According to ML-r2SCAN+rVV10, amorphous Si58H42 at 1.983 g/cm³ (remark: a learned potential made the glass) has a formation energy of 0.20 eV/atom. According to ML-r2SCAN+rVV10, amorphous silicon zirconium lanthanum oxide (Si<sub>0.79</sub>Zr<sub>0.15</sub>La<sub>0.06</sub>O<sub>1.97</sub>) (remark: a learned potential made the glass) has a formation energy of -3.10 eV/atom. According to ML-DFT (r2SCAN), a-Ti-Co-Nb-C (30 at.% Co, 17 at.% Nb and 6 at.% C, balance Ti) (remark: a learned potential made the glass) has a formation energy of -0.10 eV/atom. According to ML-r2SCAN+rVV10, a-Ga-Se (49 at.% Se, balance Ga) (remark: a learned potential made the glass) has a formation energy of -0.60 eV/atom. At the ML-r2SCAN+rVV10 level, a-W-H (16 at.% H, balance W, density 2.191 g/cm³) (remark: a learned potential made the glass) shows a formation energy of 0.50 eV/atom. At the ML-r2SCAN+rVV10 level, a-C:H (45 at.% H, density 1.797 g/cm³) (remark: a learned potential made the glass) shows a formation energy of 0.13 eV/atom. According to ML-DFT (r2SCAN), a-Fe-P-Ta (8 at.% P and 6 at.% Ta, balance Fe) (remark: a learned potential made the glass) has a formation energy of 0.03 eV/atom. At the ML-r2SCAN+rVV10 level, amorphous Si65Y35 oxynitride with 50% N (remark: a learned potential made the glass) shows a formation energy of -2.31 eV/atom. At the ML-r2SCAN+rVV10 level, amorphous yttrium hafnium titanium oxide (Y<sub>0.74</sub>Hf<sub>0.16</sub>Ti<sub>0.1</sub>O<sub>1.63</sub>) (remark: a learned potential made the glass) shows a formation energy of -3.77 eV/atom. According to ML-r2SCAN+rVV10, amorphous Co60Al40 oxide (remark: a learned potential made the glass) has a formation energy of -2.35 eV/atom. At the ML-r2SCAN+rVV10 level, amorphous Ge35Nb14S51 (remark: a learned potential made the glass) shows a formation energy of -0.35 eV/atom. According to ML-r2SCAN+rVV10, amorphous hafnium zirconium titanium aluminum oxide (Hf<sub>0.71</sub>Zr<sub>0.17</sub>Ti<sub>0.09</sub>Al<sub>0.03</sub>O<sub>1.985</sub>) (remark: a learned potential made the glass) has a formation energy of -3.67 eV/atom. At the ML-r2SCAN+rVV10 level, amorphous Ti46Si29Nb19Ta6 oxide (remark: a learned potential made the glass) shows a formation energy of -3.08 eV/atom. According to ML-r2SCAN+rVV10, a-HfSiZrON (16.9 at.% Hf, 12.5 at.% Si, 4.4 at.% Zr, 62.8 at.% O and 3.3 at.% N) (remark: a learned potential made the glass) has a formation energy of -3.30 eV/atom. At the ML-r2SCAN+rVV10 level, a-SiAlON (36.8 at.% Si, 3.2 at.% Al, 23.4 at.% O and 36.6 at.% N) (remark: a learned potential made the glass) shows a formation energy of -1.72 eV/atom. At the ML-r2SCAN+rVV10 level, amorphous magnesium zirconium oxide (Mg<sub>0.53</sub>Zr<sub>0.47</sub>O<sub>1.47</sub>) (remark: a learned potential made the glass) shows a formation energy of -3.32 eV/atom.